Estimated by a model fitted to DFT

Crystal; Symmetry; System; Theory; Remark; Result
wurtzite GaN; P63mc; complex of As substituting for N and an O interstitial; surrogate HSE06; shallow levels aren't counted; thermodynamic charge transition level (0/-2) from the valence band 2.55 eV
3C-SiC; F-43m; N on C's site next to S on Si's site; surrogate HSE06; shallow levels aren't counted; energy of the +1/0 transition above the valence band top 2.14 eV
α-quartz SiO2; -; Cd substituting for Si as a nearest neighbour of H at an interstitial site; ML-estimated HSE06; -; binding energy (positive if they attract) (between neutral defects) 6.17 eV
rutile TiO2; -; nearest-neighbor pair of interstitial hydrogen and lanthanum replacing a titanium atom; surrogate HSE06; shallow levels aren't counted; location of ε(0/-1) above the valence band edge 3.19 eV
rutile GeO2; -; C_Ge-F_O complex; ML-HSE06; -; E_B (neutral) 0.91 eV
Al2O3; R-3c; interstitial I diffusion, corundum, charge -1; ML-estimated r2SCAN; -; kinetic barrier to long-range diffusion 1.38 eV
polar orthorhombic HfO2; -; Te on O's site next to interstitial Be; ML-predicted HSE06; -; binding energy (positive if they attract) (Fermi level at the host's own trapped hole's level) -1.77 eV
ZnS; F-43m; Se_S with a neighbouring V_S, q = -2, zinc-blende; ML-predicted r2SCAN; -; energy barrier for diffusion (excluding formation) 2.9 eV
β-Si3N4; -; Cd-on-Si substitution with one Nb atom in place of a host Si atom as its nearest neighbour; ML-HSE06; -; energy lowering upon pairing, Cd_Si(0) + Nb_Si(+1) → Cd_Si–Nb_Si(+1) 0.57 eV
germanium; -; Pd on Ge's site next to Si on Ge's site; ML-predicted HSE06; -; energy lowering upon pairing, Pd_Ge(-2) + Si_Ge(0) → Pd_Ge–Si_Ge(-2) -0.07 eV
SiGe, ordered as zinc blende (the real alloy is random); -; V_Ge-Li_i complex; ML-estimated HSE06; shallow levels aren't counted; +1/0 thermodynamic level (from VBM) 0.09 eV
Sc2O3; Ia-3; lutetium migration by the vacancy mechanism, bixbyite, on Sc's site, paired with a vacancy of Sc, charge -3; ML-predicted r2SCAN; -; hopping barrier for long-range diffusion 2.93 eV
wurtzite ZnO; -; Cl_O-Mg_Zn complex; ML-estimated HSE06; -; binding energy at E_F = the valence band's top -0.11 eV
orthorhombic Si2N2O; -; Sc on the Si sublattice as a nearest neighbour of one C atom in place of a host O atom; ML-predicted HSE06; -; pair binding energy (C_O(+1) + Sc_Si(0) → C_O–Sc_Si(+1)) 1.55 eV
ZnSe; -; +2 state of interstitial Pt, zinc-blende; ML-r2SCAN; -; activation energy for migration 0.75 eV
TaC; Fm-3m; F atom at an interstitial site, rock-salt; ML-estimated r2SCAN; -; migration barrier 1.15 eV